Estimates for ideal, clean interfaces

- W(110) (Im-3m) on monoclinic LaTaO4(100): ML-predicted r²SCAN+rVV10 (remark: this method failed a lab check: work of separation) work of separation per unit area 1.4 J m⁻²
- hexagonal Ti(10-10) on hexagonal Ni3N(10-11): ML-predicted r²SCAN+rVV10 work of separation per unit area 5.5 J m⁻²
- cubic C(100) on hexagonal Sc2O2S(0001): ML-predicted r²SCAN+rVV10 work of separation per unit area 2.2 J m⁻²
- hexagonal Zr3Al3C5(0001) on cubic YPt3(100): ML-predicted r²SCAN+rVV10 work of separation per unit area 4.4 J m⁻²
- trigonal Ta2C(0001) on hexagonal NbSe2(0001): ML-predicted r²SCAN+rVV10 work of separation per unit area 2.7 J m⁻²
- hexagonal ZrNi3(10-10) on cubic ZrRh3(110): ML-predicted r²SCAN+rVV10 work of separation per unit area 4.3 J m⁻²
- hexagonal WC(10-10) on cubic PbTe(100): ML-predicted r²SCAN+rVV10 (remark: this method failed a lab check: work of separation) work of separation per unit area 0.9 J m⁻²
- Pm-3m SrTl(110) on Cmc21 SrBi2Ta2O9(110): ML-predicted r²SCAN+rVV10 (remark: this method failed a lab check: work of separation) work of separation per unit area 1.7 J m⁻²